Machine-learning estimates, not calculations

{"compound": "hafnon, HfSiO4", "system": "sodium at a silicon site next to niobium replacing a silicon atom", "method": "ML-estimated HSE06", "remark": "shallow levels aren't counted", "+1/0 ionization level above the VBM [eV]": 1.2}
{"compound": "alpha-Al2O3", "system": "Y_Al-F_i complex", "method": "ML-HSE06", "binding energy of the -1 complex [eV]": 0.7}